Machine-learning estimates for known or invented materials (not simulated directly)

| crystal | functional | remark | electron barrier [eV] |
|---|---|---|---|
| 4H-SiC/a-Ti0.7Sc0.3O1.13N0.48 interface | ML-r²SCAN with hybrid band edges | a learned potential made the glass; this method failed a lab check | -0.80 |